Machine-learning estimates for possibly hypothetical materials

We ran ML-r²SCAN+rVV10 on a-Y20Si4S60Se16 (remark: a learned potential made the glass) and found that its Young's modulus E is 30.0 GPa. When amorphous 38WO3–37BaO–25SiO2 (mol%) is calculated with ML-r²SCAN+rVV10 (remark: a learned potential made the glass), the mass density is 5.20 g/cc. When Ba2IrTaO6 (space group Fm-3m, no. 225) is calculated with ML-r²SCAN, the conduction-band effective mass is 0.49 mₑ. When Ba2MgAsP (space group Cmc2_1, no. 36) is calculated with ML-r²SCAN and r²SCAN+rVV10, the static ε_r is 15.8. We ran ML-r²SCAN with HSE06 band edges on the ReSi/Ga2AsP(001) contact (remark: this method failed a lab check) and found that its n-type Schottky barrier height is 1.15 eV. We ran ML-HSE on PrV6W3IO29 (space group P3, no. 143) and found that its formation energy from the elements is -2.13 eV per atom. We ran ML-r²SCAN+rVV10 on the (0001) surface of Gd14AgSe7I16 (space group R-3m) and found that its surface energy per unit area is 0.09 J m⁻². When the In0.125Ga0.875As0.1875Sb0.8125/In0.625Ga0.375As0.75Sb0.25 heterojunction, (110) orientation, at the in-plane lattice constant of GaSb is calculated with ML-HSE06 with spin–orbit coupling (remark: this method failed a lab check), the electron barrier from In0.125Ga0.875As0.1875Sb0.8125 into In0.625Ga0.375As0.75Sb0.25 is -0.54 eV. When ZnCoCu2BiSb2 (space group P2_1/m, no. 11) is calculated with ML-r²SCAN, the formation energy from the elements is 0.03 eV per atom. We ran ML-GGA-PBEsol on SmRh2B2C(301) surface (space group I4/mmm, no. 139) and found that its surface energy per unit area is 2.00 J m⁻². When CaMg5Nb2O2N6 (space group Pm, no. 6) is calculated with ML-r²SCAN, the estimated band gap is 1.79 eV. We ran ML-HSE on Ag3SiO4 (space group P-43n, no. 218) and found that its estimated band gap is 0.04 eV. When amorphous Co64B17Zr19 is calculated with ML-r²SCAN (remark: a learned potential made the glass), the mass density is 7.91 g/cc. When Sr3CuAs2Ir2O13 (space group P2_12_12_1, no. 19) is calculated with ML-r²SCAN, the estimated band gap is 0.31 eV. When PtSn4 on O-terminated diamond(110) is calculated with ML-r²SCAN with HSE06 band edges (remark: this method failed a lab check), the n-type Schottky barrier height is 3.83 eV. When the Si0.90625Ge0.0625Sn0.03125/Si0.90625Sn0.09375 heterojunction, (001) orientation, at the in-plane lattice constant of Si is calculated with ML-HSE06 with spin–orbit coupling (remark: this method failed a lab check), the electron barrier from Si0.90625Ge0.0625Sn0.03125 into Si0.90625Sn0.09375 is -0.04 eV. When BaCo2O(PO4) (space group P2_12_12_1, no. 19) is calculated with ML-r²SCAN, the K_0 is 79 GPa. We ran ML-r²SCAN on Pt4Ag2Au5 (space group P-1, no. 2) and found that its plasma energy ħω_p is 4.89 eV. When SiO2/HfO2 (amorphous, oxide dipole layer with V/Ho = 75/25) is calculated with ML-r²SCAN (remark: a learned potential made the glass; this method failed a lab check; the HfO2 is largely crystalline), the ΔV_th is -0.195 V. We ran ML-r²SCAN on Ba2ThTiO6 (space group P4/mmm, no. 123) (remark: without LO-TO splitting) and found that its highest-frequency Γ mode without LO–TO splitting is 701 cm^-1. When Sr3GaB3TeO11(111) surface (space group P1, no. 1) is calculated with ML-r²SCAN, the ionization energy is 5.48 eV. We ran ML-r²SCAN+rVV10 with HSE06 band edges on R-3m LaCuO2(01-12) on Fd-3m Co(110) and found that its hole barrier from LaCuO2 into Co is -1.01 eV. When AgGaAl4Se8 (space group Ama2, no. 40) is calculated with ML-r²SCAN, the direction-averaged phonon thermal conductivity of the isotopically pure crystal at 300 K from the Boltzmann transport equation with r2SCAN is 1.79 W/m·K. When CuNbO4(101) surface (space group Imma, no. 74) is calculated with ML-r²SCAN, the ionization energy is 7.16 eV. When Pu4Mg3FeF24 (space group Cm, no. 8) is calculated with ML-r²SCAN+U, the modulus of rigidity is 30.4 GPa. When amorphous Ta17.7Ge11.5Ti3.6O53.1N14.1 is calculated with ML-r²SCAN (remark: a learned potential made the glass), the E_form is -2.24 eV per atom. When C14H42CdN4O16 (space group C2, no. 5) is calculated with ML-r²SCAN, the ε_∞ (r2SCAN) is 2.37. When LaSc0.75Y0.25O3/BaZrO3 on SrZr0.75Hf0.25O3(001) is calculated with an ML model of a dielectric-dependent hybrid with spin–orbit coupling (remark: this method failed a lab check), the electron barrier from LaSc0.75Y0.25O3 into BaZrO3 is -1.41 eV. We ran ML-r²SCAN on Ba2SrBi2(112) surface (space group Ibam, no. 72) and found that its ionization energy is 2.89 eV. When Bi and Se on each other's sites in Bi2Se3 (space group R-3m) (charge: 0) is calculated with ML-r²SCAN+rVV10, the energy required to interchange two atoms on nearby lattice sites is 2.18 eV. When substitutional selenium on the phosphorus site in Ba2Sr3Hf2Th3P10 (space group Cm, no. 8) (under the most favorable growth conditions for the defect) is calculated with ML-r²SCAN with HSE06 band edges (remark: further charges may be stable), the midgap formation energy is -0.38 eV. We ran ML-r²SCAN+rVV10 with HSE06 band edges on single-layer ZrNCl in contact with CuZn(110) (remark: this method failed a lab check) and found that its n-type Schottky barrier height is 0.26 eV.